ErNO₄ in I4₁/amd, Y on the Er site; ML-r²SCAN with HSE06 band edges (remark: further charges may be stable; 4f levels left out); transition level above valence band (0/-1): 5.4 eV
YSi3N5 in P212121, Zr on Y's site; ML-r²SCAN with HSE06 band edges (remark: further charges may be stable); transition level above valence band (0/-1): 4.2 eV